Properties predicted by machine learning for materials that may not exist.

monoclinic BaCS₃ (C2/m) was studied in ML-HSE, where its estimated minimum vertical gap between the valence and conduction bands equals 3.15 eV.

orthorhombic Ca₈Cu₃Tc₄Bi₅ (Immm) was studied in ML-r²SCAN, where its CIELAB lightness equals 72.9.